Estimates, from a fitted model

For each compound: ML-estimated band gap [eV]; ML-estimated formation enthalpy [eV/atom]; ML-estimated fusion temperature [K]; ML-estimated Debye θ [K]
K2Sn3PtCl12, 2.99, -1.34, 551, 148
Cs$_3$Bi$_{0.99}$Sb$_{1.01}$Cl$_9$, 2.81, -1.59, 888, 150
NaHoZnGa2S6, 3.18, -1.34, 1295, 277
KI$_{0.96}$Br$_{0.04}$, 6.00, -1.72, 933, 130
NdBiAl$_2$Se$_6$ (neodymium bismuth aluminum selenide), 1.34, -1.10, 1251, 207
K3InP2, 1.35, -0.52, 1011, 225
Pr$_{0.7}$Nd$_{7.3}$Sb$_2$S$_{15}$, 1.93, -1.93, 1572, 274
CuGaS$_{0.19}$Se$_{1.81}$, 1.71, -0.59, 1285, 271